ML-r²SCAN+rVV10 predicts that Tl3AsOS3 in No. 173 has a cohesion energy calculated with SO coupling of 3.05 eV/atom. ML-DFT (r2SCAN) gives silver(I) sulfate in No. 70 a cohesion energy calculated with SO coupling of 3.90 eV/atom. ML-r²SCAN+rVV10 gives BaCd3Te4 in No. 194 a cohesion energy calculated with SO coupling of 2.69 eV/atom. ML-r²SCAN+rVV10 gives CrTa3S8 in R-3m a cohesion energy calculated with SO coupling of 5.45 eV/atom. ML-r²SCAN+rVV10 gives YPt3Mg3 in P63/m a cohesion energy calculated with SO coupling of 4.65 eV/atom. ML-DFT (r2SCAN) gives Hf2Cr3Pt in No. 12 a cohesion energy calculated with SO coupling of 4.97 eV/atom. ML-DFT (r2SCAN) gives Ba8AlSi3Pd4 in No. 108 a cohesion energy calculated with SO coupling of 3.70 eV/atom. ML-DFT (r2SCAN) predicts that Ta6FeCo5 in No. 71 has a cohesion energy calculated with SO coupling of 6.26 eV/atom.